Compound; Space group; Theory; Static dielectric constant
trigonal NpLiI6; P-31m, no. 162; ML-r2SCAN and r2SCAN+rVV10; 10.3
orthorhombic YLaSe3; Cmcm, no. 63; ML-DFT (r2SCAN); 19.1
monoclinic InBaF6; P2/c, no. 13; ML-DFT (r2SCAN); 10.2
monoclinic FeCa3BSe3S3; C2/c, no. 15; ML-r2SCAN and r2SCAN+rVV10; 15.0
monoclinic CoK3F6; C2/m, no. 12; ML-r2SCAN+U and HSE06; 6.8
rhombohedral Ag6Sb2Se3SO2; R3m, no. 160; ML-r2SCAN and r2SCAN+rVV10; 16.0
Cd2V2O7; P-1; ML-DFT (r2SCAN); 13.3
rhombohedral TaNaO3; R-3, no. 148; ML-r2SCANh; 11.4
triclinic Ag2Se2O7; P-1, no. 2; ML-DFT (r2SCAN); 8.9
alpha-MnB2O4; -; ML-r2SCAN+U and HSE06; 11.9
monoclinic Mo3GdBaFrO12; Cc, no. 9; ML-r2SCAN+U, with HSE06's ε∞; 10.3
rhombohedral ordered Cs0.25Rb0.75LuO2; R-3m, no. 166; ML-DFT (r2SCAN); 15.5
PHF4; Pbcm; ML-DFT (r2SCAN); 3.96
monoclinic AlScCl6; C2, no. 5; ML-r2SCAN and r2SCAN+rVV10; 5.94
rhombohedral GaFeLa2O6; R-3, no. 148; ML-r2SCAN+U and HSE06; 33.2
trigonal Be2BaS3; P-3m1, no. 164; ML-r2SCAN and r2SCAN+rVV10; 11.6